Values estimated by a neural network for known or invented materials (not calculations).

| Formula | Method | Remark | Static dielectric constant |
|---|---|---|---|
| amorphous 43.9In2O3·34.5SnO2·21.6ZnO | ML-DFT-r2SCAN | a learned potential made the glass | 15.7 |